Predictions of a model fitted to DFT for possibly hypothetical materials

crystalline AgIr gate electrode on amorphous ZrO2, with 2 O/nm² at the interface / ML-DFT (r2SCAN) (remark: a learned potential made the glass) / unrelaxed work of separation 2.0 J/m²
As3BO5 in No. 13 / ML-r2SCAN+U / estimated band gap 3.2 eV
W2B/Si(110) stack, with interfacial Cl / ML-DFT (r2SCAN) / interface energy 1.4 J/m²
PtGeSeS2 in C2/m, (001) surface, from the bulk band edges / ML-r2SCAN+rVV10 / ionization energy 5.9 eV